{"formula": "Li2N2", "sg": "Pna21", "xc": "ML-r2SCAN+rVV10", "remark": "without LO-TO splitting", "highest-frequency Γ mode without LO–TO splitting [cm-1]": 1372}
{"formula": "fcc Cu", "case": "Al in dilute solid solution", "xc": "ML-r2SCAN", "heat of solution with respect to the pure elemental solute [eV]": -0.76}
{"formula": "face-centered cubic Pd", "case": "Ir in dilute solid solution", "xc": "ML-r2SCAN", "heat of solution with respect to the pure elemental solute [eV]": 0.46}
{"formula": "SrMgAg4In2", "sg": "R-3m", "xc": "ML-r2SCAN", "bulk modulus K [GPa]": 55}
{"formula": "AgYF4", "sg": "I41/a", "case": "at T = 300 K", "xc": "ML-r2SCAN", "lattice thermal conductivity κ_l in the absence of isotopic disorder [W/(m K)]": 1.60}
{"formula": "Ni3PdF8", "sg": "R-3", "case": "(10-17) surface", "xc": "ML-r2SCAN+U", "ionization potential (IP) [eV]": 7.18}
{"formula": "Ba0.5Sr0.5HfO3–YGa0.5In0.5O3 heterointerface on Y0.5Gd0.5Sc0.25Lu0.75O3(001)", "xc": "an ML model of a dielectric-dependent hybrid+SOC", "remark": "this method failed a lab check", "valence band step from the second layer to the first layer [eV]": -0.39}
{"formula": "amorphous SiTiBON (23.6 at.% Si, 10.2 at.% Ti, 5.5 at.% B, 29.7 at.% O and 30.9 at.% N)", "xc": "ML-r2SCAN+rVV10", "remark": "a learned potential made the glass", "density [g/cm^3]": 2.97}
{"formula": "ZnSe", "sg": "P63mc", "case": "Al-for-Zn substitution", "xc": "ML-HSE06", "remark": "further charges may be stable", "transition level ε(1+/0) measured from the VBM [eV]": 2.46}
{"formula": "GaP channel with an a-Ta0.9Hf0.1O2.45 dielectric", "xc": "ML-r2SCAN with hybrid band edges", "remark": "a learned potential made the glass; this method failed a lab check", "conduction band step from the semiconductor to the insulator [eV]": 0.70}
{"formula": "BaMnO3", "sg": "R-3", "xc": "ML-r2SCAN, quasi-harmonic to first order", "direction-averaged linear expansion coefficient α_L(300 K) computed with the r2SCAN functional [10⁻⁶/K]": 9.5}
{"formula": "Zr4Mn5Zn3GaFe(20-1)", "sg": "C2/m", "xc": "ML-r2SCAN", "surface energy γ [J m⁻²]": 1.87}